Machine-learning estimates, not calculations

Q: What does ML-predicted DFT-r2SCAN give for migration of the B interstitial in wurtzite zinc(II) oxide [P6_3mc] (q = -1)?
A: The migration barrier is 1.32 eV.

Q: What does estimated DFT-r2SCAN give for migration of the Ta interstitial in ordered zinc-blende Si0.5Ge0.5 [F-43m] (q = +2)?
A: The migration barrier is 2.17 eV.